Estimates for ideal, clean interfaces

Within estimated r²SCAN+rVV10, P63mc BeO(11-20) on P212121 BaGeO3(001) is found to have a work of separation (WoS) of 0.7 J/m².
tantalum diboride (101̄1) deposited on Ti₃Se₄(101̄0) was studied in estimated r²SCAN+rVV10, where its work of separation (WoS) equals 1.7 J/m².
Within estimated r²SCAN+rVV10, TmTl(110) deposited on monoclinic HZO(102̄) [ferroelectric hafnia (210)] (remark: this method failed a lab check: work of separation) is found to have a work of separation (WoS) of 1.9 J/m².
Within estimated r²SCAN+rVV10, Pm-3m YbHg(110) on I4/mmm La2O2Te(101) (remark: this method failed a lab check: work of separation) is found to have a work of separation (WoS) of 1.1 J/m².
Within estimated r²SCAN+rVV10, Pnma PtSi(100) on Pnnm CuSe2(001) is found to have a work of separation (WoS) of 1.6 J/m².
molybdenum mononitride (112̄0) deposited on iron(110) was studied in estimated r²SCAN+rVV10, where its work of separation (WoS) equals 3.8 J/m².
P6/mmm HfB2(0001) on Cmcm CrB(021) was studied in estimated r²SCAN+rVV10, where its work of separation (WoS) equals 7 J/m².
ScAlN₂(010) [wurtzite (10-10)] deposited on hafnium oxide (001) [Pbca] was studied in estimated r²SCAN+rVV10, where its work of separation (WoS) equals 2.3 J/m².
Within estimated r²SCAN+rVV10, Pnma PdGe(101) on Fd-3m C(110) (remark: this method failed a lab check: work of separation) is found to have a work of separation (WoS) of 3.3 J/m².
Within estimated r²SCAN+rVV10, Pnnm PtGe2(110) on P42/nmc ZrO2(001) (remark: this method failed a lab check: work of separation) is found to have a work of separation (WoS) of 0.6 J/m².
Within estimated r²SCAN+rVV10, Zr₅Te₄(100) deposited on gallium arsenide (110) (remark: this method failed a lab check: work of separation) is found to have a work of separation (WoS) of 0.9 J/m².
rhombohedral molybdenum disulfide (0001) deposited on SrCaGe(001) was studied in estimated r²SCAN+rVV10, where its work of separation (WoS) equals 0.7 J/m².
Within estimated r²SCAN+rVV10, lithium hexafluorozirconate (101̄0) deposited on Ca₃SnO(100) is found to have a work of separation (WoS) of 0.7 J/m².
R-3m Bi(01-12) on Fm-3m LuN(100) was studied in estimated r²SCAN+rVV10 (remark: this method failed a lab check: work of separation), where its work of separation (WoS) equals 0.9 J/m².
Within estimated r²SCAN+rVV10, yttrium scandate (001) deposited on magnesium heptaboride (010) is found to have a work of separation (WoS) of 1.8 J/m².
Within estimated r²SCAN+rVV10, copper gallium diselenide (103) deposited on beryllium telluride (110) is found to have a work of separation (WoS) of 0.4 J/m².
Fm-3m ErSb(100) on Pm-3n V3Ge(100) was studied in estimated r²SCAN+rVV10, where its work of separation (WoS) equals 2.1 J/m².
molybdenum disilicide (110) deposited on Sr₃P₂O₈(0001) was studied in estimated r²SCAN+rVV10 (remark: this method failed a lab check: work of separation), where its work of separation (WoS) equals 0.6 J/m².
Within estimated r²SCAN+rVV10, Fm-3m Ag(110) on I-42d CuGaS2(101) (remark: this method failed a lab check: work of separation) is found to have a work of separation (WoS) of 1.1 J/m².
Within estimated r²SCAN+rVV10, LaRu₂(110) deposited on ScNiBi(110) (remark: this method failed a lab check: work of separation) is found to have a work of separation (WoS) of 2.5 J/m².
the tungsten disilicide (101)/cobalt aluminide (110) interface was studied in estimated r²SCAN+rVV10 (remark: this method has passed no lab check, and failed one on pairs that react), where its interfacial cleavage energy equals 4.2 J/m².
Within estimated r²SCAN+rVV10, cesium oxide (0001) deposited on RbAgO(110) is found to have a work of separation (WoS) of 0.2 J/m².
Within estimated r²SCAN+rVV10, ceria(110) deposited on hafnium triselenide (001) is found to have a work of separation (WoS) of 0.5 J/m².
hafnium disulfide (0001) deposited on lithium nitride (101̄0) was studied in estimated r²SCAN+rVV10, where its work of separation (WoS) equals 0.6 J/m².
vanadium nitride (100) deposited on gallium arsenide (110) was studied in estimated r²SCAN+rVV10 (remark: this method failed a lab check: work of separation), where its work of separation (WoS) equals 0.8 J/m².
Cmcm ZrSi2(010) on Fm-3m LaMg3(110) was studied in estimated r²SCAN+rVV10, where its work of separation (WoS) equals 2.5 J/m².
Within estimated r²SCAN+rVV10, Pnma MoGe2(001) on F-43m ZnSe(110) (remark: this method failed a lab check: work of separation) is found to have a work of separation (WoS) of 1 J/m².
Fm-3m HfO2(110) on F-43m SiC(110) was studied in estimated r²SCAN+rVV10, where its work of separation (WoS) equals 2.5 J/m².
iron monoboride (001) deposited on platinum digermanide (101) was studied in estimated r²SCAN+rVV10, where its work of separation (WoS) equals 2.6 J/m².
Within estimated r²SCAN+rVV10, cadmium cyanamide (011̄2) deposited on magnesium scandium sulfide (110) is found to have a work of separation (WoS) of 0.6 J/m².
Within estimated r²SCAN+rVV10, diiridium phosphide (111) deposited on Pt₂Te₃(0001) is found to have a work of separation (WoS) of 2 J/m².
yttrium hexaboride (111) deposited on praseodymium hexaboride (111) was studied in estimated r²SCAN+rVV10, where its work of separation (WoS) equals 2.2 J/m².